{"compound": "Bi3LaO12Ti3", "space_group": "Pc, no. 7", "method": "ML-DFT-HSE06", "estimated band gap E_g [eV]": 3.82}
{"compound": "Ta–Y–O glass (22.4 at.% Ta, 8.7 at.% Y and 68.9 at.% O)", "method": "ML-r2SCAN+rVV10", "remark": "a learned potential made the glass", "volumetric mass density [g/cm^3]": 7.25}
{"compound": "ErH2/SiGe(100) interface", "method": "ML-DFT-r2SCAN", "energy per unit interface area [J/m²]": 0.40}
{"compound": "C2/c LuNbO4(110) on F-43m ZnS(100)", "method": "ML-r2SCAN+rVV10", "remark": "this method failed a lab check", "ideal work of separation [J/m²]": 1.14}
{"compound": "GeNb2", "space_group": "P4/nmm, no. 129", "method": "ML-DFT-r2SCAN", "remark": "without LO-TO splitting", "ω_max(Γ) [cm-1]": 288}
{"compound": "NpS4Sr2", "space_group": "Pbam, no. 55", "method": "ML-DFT-HSE06", "estimated band gap E_g [eV]": 2.47}
{"compound": "LuCr2Ge2", "space_group": "I4/mmm", "system": "(103) surface", "method": "ML-DFT-r2SCAN", "specific surface energy [J/m²]": 1.24}
{"compound": "BaTeSe glass (atomic ratio Ba:Te:Se = 28:63:9)", "method": "ML-r2SCAN with HSE06's shift", "remark": "a learned potential made the glass; this method failed a lab check", "estimated optical band gap E_g from the Tauc plot [eV]": 1.29}
{"compound": "Ir3La", "space_group": "P6_3/mmc, no. 194", "system": "(10-12)-oriented surface", "method": "ML-r2SCAN+rVV10", "work function φ [eV]": 3.78}
{"compound": "C6TaV5", "space_group": "C2/m, no. 12", "method": "ML-DFT-r2SCAN", "shear modulus G [GPa]": 222}
{"compound": "Cu2PTi", "space_group": "I4_1/amd, no. 141", "system": "(0 0 1)-oriented surface", "method": "ML-DFT-r2SCAN", "specific surface energy [J/m²]": 1.44}
{"compound": "Na6MnO4", "space_group": "P-1", "method": "ML-r2SCAN+U", "hole effective mass [m0]": 19.7}
{"compound": "Co4Fe3Si", "space_group": "R-3m, no. 166", "method": "ML-DFT-r2SCAN", "plasma energy ħω_p [eV]": 5.55}
{"compound": "ScPt/O-terminated diamond(110) interface", "method": "ML-r2SCAN with HSE06 band edges", "remark": "this method failed a lab check", "φ_Bn [eV]": 3.75}
{"compound": "As3PSi2Sr2", "space_group": "C2, no. 5", "system": "Vac_As", "method": "ML-DFT-HSE06", "remark": "further charges may be stable", "(−1/0) thermodynamic transition level above the valence band edge [eV]": 0.91}
{"compound": "Pbcn W2C(101) on Pm-3m SrMg(110)", "method": "ML-r2SCAN+rVV10", "remark": "this method failed a lab check", "ideal work of separation [J/m²]": 2.60}